Surrogate-model predictions

- ZnTe (110) (F-43m) covered by Pt<sub>6</sub>Si<sub>5</sub> (001) (P2<sub>1</sub>/m): ML-r2SCAN+rVV10 (remark: this method failed a lab check: work of separation) work of separation per unit area 1.21 J m⁻²
- CdAs<sub>2</sub>O<sub>6</sub> (10-11) (P-31m) covered by Fe (110) (Im-3m): ML-r2SCAN+rVV10 (remark: this method failed a lab check: work of separation) work of separation per unit area 2.68 J m⁻²
- GaP (110) (F-43m) covered by ScGe<sub>2</sub> (021) (Cmcm): ML-r2SCAN+rVV10 (remark: this method failed a lab check: work of separation) work of separation per unit area 1.3 J m⁻²
- IrGe (101) (Pnma) covered by Os (0001) (P6<sub>3</sub>/mmc): ML-r2SCAN+rVV10 work of separation per unit area 4.17 J m⁻²
- InAs (110) (F-43m) covered by Na (110) (Im-3m): ML-r2SCAN+rVV10 (remark: this method failed a lab check: work of separation) work of separation per unit area 1.02 J m⁻²
- Er<sub>2</sub>O<sub>2</sub>Se (01-11) (P-3m1) covered by CoSi<sub>2</sub> (111) (Fm-3m): ML-r2SCAN+rVV10 (remark: this method failed a lab check: work of separation) work of separation per unit area 1.18 J m⁻²
- MgH<sub>2</sub> (101) (P4<sub>2</sub>/mnm) covered by Cu<sub>2</sub>CdSnS<sub>4</sub> (001) (I-42m): ML-r2SCAN+rVV10 work of separation per unit area 0.52 J m⁻²
- RhSi (110) (P2<sub>1</sub>3) covered by TaN (100) (Fm-3m): ML-r2SCAN+rVV10 work of separation per unit area 2.55 J m⁻²
- K(110) on HfO2(001) (tetragonal zirconia structure): ML-r2SCAN+rVV10 (remark: this method failed a lab check: a work of adhesion's change between two substrates) interface separation energy 0.76 J m⁻²
- TiS<sub>3</sub> (10-1) (P2<sub>1</sub>/m) covered by PdGa (100) (P2<sub>1</sub>3): ML-r2SCAN+rVV10 (remark: this method failed a lab check: work of separation) work of separation per unit area 0.85 J m⁻²
- IrO<sub>2</sub> (100) (P4<sub>2</sub>/mnm) covered by Hf<sub>2</sub>Si (001) (I4/mcm): ML-r2SCAN+rVV10 work of separation per unit area 5.93 J m⁻²
- CoSi (100) (P2<sub>1</sub>3) covered by YSi<sub>2</sub> (001) (I4<sub>1</sub>/amd): ML-r2SCAN+rVV10 work of separation per unit area 2.55 J m⁻²
- R-3c LaCuO3(01-12) on Fd-3m C(100): ML-r2SCAN+rVV10 (remark: this method failed a lab check: work of separation) work of separation per unit area 6.74 J m⁻²
- P-6m2 MoP(10-10) on Pm-3m LaPd3(111): ML-r2SCAN+rVV10 work of separation per unit area 2.51 J m⁻²
- BiOI (001) (P4/nmm) covered by Na (100) (Im-3m): ML-r2SCAN+rVV10 (remark: this method failed a lab check: work of separation) work of separation per unit area 0.62 J m⁻²
- TiNiSn (110) (F-43m) covered by CuGaSe<sub>2</sub> (101) (I-42d): ML-r2SCAN+rVV10 work of separation per unit area 1.86 J m⁻²